At the ML-DFT-r2SCAN level, the (01-12) surface of Ti5In3 (space group R32) shows a workfunction of 4.11 eV.